Machine-learning estimates, not calculations

surrogate r2SCAN meta-GGA run on hexagonal boron nitride in #194, cadmium diffusing interstitially, 2+ charge state finished: migration barrier = 0.29 eV
ML-estimated r2SCAN meta-GGA run on zinc-blende boron arsenide in #216, germanium diffusing interstitially, neutral charge state finished: migration barrier = 1.36 eV
estimated r2SCAN meta-GGA run on 4H-silicon carbide in #186, diffusion of silicon-site bismuth via silicon vacancies, neutral charge state finished: migration barrier = 5.18 eV
ML-estimated r2SCAN meta-GGA run on YOF in R-3m, Cr migration by the interstitial mechanism, rhombohedral, charge +1 finished: migration barrier = 2.02 eV
ML-estimated HSE06 hybrid DFT run on orthorhombic yttrium fluoride in #62, arsenic diffusing interstitially, 5+ charge state finished: migration barrier = 2.34 eV
ML-estimated r2SCAN meta-GGA run on gallium nitride (GaN), gold diffusing interstitially, 1- charge state finished: migration barrier = 0.87 eV
surrogate HSE06 hybrid DFT run on monoclinic hafnium oxide in #14, diffusion of hafnium-site beryllium via hafnium vacancies, 6- charge state finished: migration barrier = 2 eV
estimated r2SCAN meta-GGA run on bixbyite indium oxide in #206, molybdenum diffusing interstitially, 4+ charge state finished: migration barrier = 1.8 eV
surrogate r2SCAN meta-GGA run on TaN in P-6m2, Mn migration by the vacancy mechanism, WC-type, on N's site, paired with a vacancy of N finished: migration barrier = 4.59 eV
ML-r2SCAN meta-GGA run on Y2O3 in Ia-3, S migration by the interstitial mechanism, bixbyite, charge -2 finished: migration barrier = 1.7 eV
surrogate r2SCAN meta-GGA run on ZnTe in F-43m, Fe migration by the interstitial mechanism, zinc-blende, charge +1 finished: migration barrier = 0.41 eV
ML-predicted r2SCAN meta-GGA run on ZrSiO4 in I41/amd, Te migration by the interstitial mechanism, zircon-type, charge +4 finished: migration barrier = 1.52 eV
ML-r2SCAN meta-GGA run on anatase titanium dioxide in #141, diffusion of titanium-site zinc via titanium vacancies, 6- charge state finished: migration barrier = 2.06 eV
estimated HSE06 hybrid DFT run on bulk 2H-tungsten diselenide in #194, strontium diffusing interstitially, 2+ charge state finished: migration barrier = 1.49 eV
surrogate r2SCAN meta-GGA run on AlN in P63mc, B migration by the interstitial mechanism, wurtzite, charge +1 finished: migration barrier = 1.28 eV
ML-estimated HSE06 hybrid DFT run on gallium antimonide (GaSb), diffusion of gallium-site boron via gallium vacancies, neutral charge state finished: migration barrier = 2.28 eV